Estimates for ideal, clean interfaces

| Formula | Functional | Remark | Interfacial work of separation [J/m2] |
|---|---|---|---|
| Sn(100) (I41/amd)/YPO4(110) (I41/amd) | ML-r²SCAN+rVV10 | this method failed a lab check: work of separation | 0.36 |
| BeSiN2(010) (Pna21)/CdAs2O6(10-10) (P-31m) | ML-r²SCAN+rVV10 | - | 3.58 |
| Pt6Si5(001) (P21/m)/RbAlF4(100) (P4/mbm) | ML-r²SCAN+rVV10 | this method failed a lab check: work of separation | 0.38 |
| NiAl(110)/TiO2-terminated BaTiO3(001) stack | ML-r²SCAN+rVV10 | this method failed a lab check: a work of adhesion's change between two substrates | 1.62 |
| Fm-3m VH2(111) on R-3m Sb(0001) | ML-r²SCAN+rVV10 | - | 0.59 |
| LaCd(111) (Pm-3m)/TaTe2(20-1) (C2/m) | ML-r²SCAN+rVV10 | - | 1.52 |
| Ti2GaC(0001) (P63/mmc)/TiW(111) (Fd-3m) [bcc (111)] | ML-r²SCAN+rVV10 | - | 4.36 |
| CdZnTe2(100) (P-4m2) [zincblende (110)]/B6As(0001) (R-3m) | ML-r²SCAN+rVV10 | - | 1.31 |
| Pnma TiB(001) on Pm-3m ThRh3(100) | ML-r²SCAN+rVV10 | - | 5.64 |
| Nb3Te(110) (Pm-3n)/HfMo2(110) (Fd-3m) | ML-r²SCAN+rVV10 | - | 6.37 |
| Pm-3m NbO(100) on Pnnm CaBr2(010) | ML-r²SCAN+rVV10 | this method failed a lab check: work of separation | 0.93 |
| Mo(110)/GaPO4(01−12) stack | ML-r²SCAN+rVV10 | this method failed a lab check: a work of adhesion's change between two substrates | 1.77 |
| LaS(100) (Fm-3m)/BaS3(001) (P-421m) | ML-r²SCAN+rVV10 | this method failed a lab check: work of separation | 1.83 |
| Al(111) (Fm-3m)/Ir2P(110) (Fm-3m) | ML-r²SCAN+rVV10 | - | 3.64 |
| VIr3(100) (Pm-3m)/Sm2O2Se(01-11) (P-3m1) | ML-r²SCAN+rVV10 | this method failed a lab check: work of separation | 2.37 |
| Cr(110) (Im-3m)/Y2C(10-14) (R-3m) | ML-r²SCAN+rVV10 | - | 2.44 |
| TmOI(001) (P4/nmm)/CdSe(100) (F-43m) | ML-r²SCAN+rVV10 | - | 0.23 |
| Pm-3m BaZrO3(100) on Pnnm RuAs2(101) | ML-r²SCAN+rVV10 | - | 1.43 |
| Pm-3m NiAl(110) on P63mc InN(11-20) | ML-r²SCAN+rVV10 | this method failed a lab check: work of separation | 2.07 |
| ZnSnSb2(110) (I-42d)/PtO2(100) (Pnnm) | ML-r²SCAN+rVV10 | - | 2.27 |
| MoP(0001) (P-6m2)/V3Sb(111) (Pm-3n) | ML-r²SCAN+rVV10 | - | 4.9 |
| Fm-3m Ag(110) on I4/mcm Mo5Ge3(110) | ML-r²SCAN+rVV10 | - | 2.42 |
| ZrB2(10-11) (P6/mmm)/Ti2O(01-11) (P-3m1) | ML-r²SCAN+rVV10 | - | 3.26 |
| Ta2N(11-2-1) (P-31m)/CuAlTe2(110) (I-42d) | ML-r²SCAN+rVV10 | this method failed a lab check: work of separation | 1.99 |
| Fm-3m Al(110) on Fm-3m PrH2(110) | ML-r²SCAN+rVV10 | - | 1.58 |
| V2AlC(0001) (P63/mmc)/SrTl(111) (Pm-3m) | ML-r²SCAN+rVV10 | - | 2.66 |
| P21/m Pt6Si5(001) on Cmcm YGe3(001) | ML-r²SCAN+rVV10 | - | 2.48 |
| Ru(0001) (P63/mmc)/Ti(10-11) (P63/mmc) | ML-r²SCAN+rVV10 | - | 5.49 |
| CoSi(110) (P213)/AlP(110) (F-43m) | ML-r²SCAN+rVV10 | this method failed a lab check: work of separation | 1.54 |
| Na(110)/PdCoO2(01−11) stack | ML-r²SCAN+rVV10 | this method has passed no lab check, and failed one on pairs that react | 1.86 |
| Li(110) (Im-3m)/VB2(10-12) (P6/mmm) | ML-r²SCAN+rVV10 | - | 2.76 |
| Ni(110) (Fm-3m)/Co2FeAl(111) (Fm-3m) | ML-r²SCAN+rVV10 | - | 5.03 |